Learned estimates of DFT results for possibly hypothetical materials.

When GaAs0.5625P0.4375/In0.0625Al0.9375As on GaP(001) is calculated with ML-HSE06 + spin-orbit coupling (remark: this method failed a lab check), the VBO (first layer relative to the second layer) is 0.25 eV. We ran ML-r2SCAN meta-GGA on amorphous Y53Si40Al7 oxynitride with 10% N (remark: a learned potential made the glass) and found that its formation energy E_f is -3.22 eV per atom. We ran ML-r2SCAN+rVV10 with HSE06 band edges on Mg(0001)/scheelite-structured CaMoO4(001) and found that its E_c − E_F at the interface is 0.37 eV. When glassy aluminum hafnium silicon oxide (Hf/(Al+Hf+Si) = 0.27, Si/(Al+Hf+Si) = 0.23) is calculated with ML-r2SCAN+rVV10 (remark: a learned potential made the glass), the gravimetric density is 4.90 g/cm³.